Estimates from a network trained on simulations.

La(111) on top of YTaO4(010) by ML-r²SCAN+rVV10 with HSE06 band edges => n-SBH 0.85 eV
ordered LaRh2As0.5P1.5 [P-4m2] by ML-r²SCAN => plasma energy ħω_p 3.30 eV
NaEuAs2O7 [C2], N on O's site, in the growth that favours it most by ML-r²SCAN with HSE06 band edges (remark: further charges may be stable) => defect formation energy with E_F halfway between the VBM and CBM 3.58 eV
V2B3 contact to AlGaAs2(001) by ML-r²SCAN => interfacial energy 2.01 J m-2
rhombohedral Sb(0001) deposited on orthorhombic Si2N2O(010) by ML-r²SCAN+rVV10 (remark: this method failed a lab check) => work of separation W_sep 0.64 J m-2
Ra2As7I [P21/m], (101) facet by ML-r²SCAN => surface energy per unit area 0.24 J m-2
Pt4CaAs6 [C2/c], missing arsenic atom by ML-r²SCAN with HSE06 band edges (remark: further charges may be stable) => (+1/0) thermodynamic transition level above the valence band edge 0.34 eV
rhombohedral TlBiS2(10-14) grown on cubic ZnSe(110) by ML-r²SCAN+rVV10 with HSE06 band edges => barrier height for holes going from the film to the substrate 0.50 eV
BeSiO3 [Cc], interstitial oxygen by ML-HSE (remark: further charges may be stable) => (+1/0) thermodynamic transition level above the valence band edge 1.05 eV
amorphous SiO2/HfO2 with an oxide layer of 75% Zr and 25% V by ML-r²SCAN (remark: a learned potential made the glass; this method failed a lab check; the HfO2 is largely crystalline) => threshold voltage shift -0.144 V
NbLi14AsN6O3 [P-1] by ML-r²SCAN => G-modulus 64 GPa
In0.625Al0.375As0.3125P0.6875/Al0.375Ga0.625As0.75Sb0.25 heterojunction on a (001) InP substrate by ML-HSE06 + spin-orbit coupling (remark: this method failed a lab check) => barrier height for holes going from the first layer to the second layer -0.54 eV
MnZn3Se4 [I-42m] by ML-r²SCAN+rVV10 => incompressibility 64 GPa
MoMgCa2O6 [R3] by ML-r²SCAN => effective mass of electrons 3.6 m_0
AgNiTePS4 [C2/c] by ML-r²SCAN (remark: without LO-TO splitting) => highest-frequency Γ mode without LO–TO splitting 553 cm-1
Tl3Si26 [P-3m1] by ML-HSE => predicted bandgap energy 0.00 eV